# Values estimated by a neural network for materials that may not exist (not first-principles results)

Crystal & Theory & Remark & Result \\
\hline
a-Co0.82P0.18 & ML-r2SCAN & a learned potential made the glass & formation energy relative to the pure elements -0.1 eV per atom \\
In0.3125Ga0.6875As/Al0.6875Ga0.3125As on GaAs(110) & ML-HSE06+SOC & this method failed a lab check & valence band offset of In0.3125Ga0.6875As with respect to Al0.6875Ga0.3125As 0.6 eV \\